Surrogate-model predictions for possibly hypothetical materials (not simulated directly).

Formula	Space group	Functional	Estimated band gap [eV]
C17H16OS	P-1	ML-r²SCAN+rVV10	2.75
Au4InSn5	No. 71	ML-r²SCAN	0.00
Sc2Rh3Si4	No. 14	ML-r²SCAN	0.00
RbLaSi(CN2)4	No. 82	ML-r²SCAN	4.58
Y10ZnAgIr8	No. 187	ML-r²SCAN	0.00
Rb3Y3Am3TiCrBr24	No. 4	ML-r²SCAN+U+rVV10	0.56
Ca4In3Ge	No. 123	ML-r²SCAN	0.00
Sr2LaScO5	No. 14	ML-r²SCAN	4.11
CsRbH2Cl4	No. 97	ML-r²SCAN+rVV10	6.05
Rb4ThO4	No. 2	ML-r²SCAN	2.08
HfThP	No. 129	ML-r²SCAN+rVV10	0.00
CeYPaO6	No. 44	ML-r²SCAN	2.11
CuInMo2O8	No. 12	ML-r²SCAN	0.91
Ag2InSn	No. 185	ML-r²SCAN	0.00
Ti3Ni2Ir	Cmmm	ML-r²SCAN	0.00
Cs2LiAmCl6	No. 225	ML-r²SCAN+rVV10	0.56